Estimated by a model fitted to DFT

| formula | method | remark | work of separation W_sep [J/m2] |
|---|---|---|---|
| Bi2TeO6(010) with a Cr5B3(001) overlayer | estimated r2SCAN+rVV10 | this method failed a lab check: work of separation | 4.15 |
| Sb2Se3(100) with a V3B2(100) overlayer | estimated r2SCAN+rVV10 | this method failed a lab check: work of separation | 2.74 |
| Ge4As2Te7(0001) with an In(101) overlayer | estimated r2SCAN+rVV10 | this method failed a lab check: work of separation | 0.51 |
| Pm-3m SrMg(111) on Fm-3m Mg2Si(111) | estimated r2SCAN+rVV10 | this method failed a lab check: work of separation | 1.1 |
| MnS(100) with a cubic C(100) overlayer | estimated r2SCAN+rVV10 | - | 2.23 |
| BaCO3(100) with a W2C(010) overlayer | estimated r2SCAN+rVV10 | this method failed a lab check: work of separation | 1.2 |
| CoF2(100) with a bcc W(100) overlayer | estimated r2SCAN+rVV10 | this method failed a lab check: work of separation | 2.21 |
| rhombohedral Al2O3(01-12) with a TaP(103) overlayer | estimated r2SCAN+rVV10 | this method failed a lab check: work of separation | 0.7 |
| Ru2B3(10-12) with a Ti2O3(11-20) overlayer | estimated r2SCAN+rVV10 | - | 2.54 |
| AgScO2(0001) with a ScPt3(111) overlayer | estimated r2SCAN+rVV10 | this method failed a lab check: work of separation | 2.72 |
| Cmcm ZrSi(010) on P42/mnm Ti2N(110) | estimated r2SCAN+rVV10 | - | 3.25 |
| tetragonal HfO2(100) with a PdTe(10-10) overlayer | estimated r2SCAN+rVV10 | this method failed a lab check: work of separation | 0.44 |
| Ag(111) deposited on Ca-terminated orthorhombic perovskite-structured CaZrO3(010) | estimated r2SCAN+rVV10 | this method failed a lab check: a work of adhesion's change between two substrates | 0.82 |
| Ni3Se2(10-11) with a TaN(10-10) (P-62m) overlayer | estimated r2SCAN+rVV10 | - | 2.42 |
| KN3(112) with a RbDyO2(10-11) overlayer | estimated r2SCAN+rVV10 | - | 0.5 |
| P-3m1 Ta2C(10-10) on Ibam Ba2ZnBi2(010) | estimated r2SCAN+rVV10 | this method failed a lab check: work of separation | 1.53 |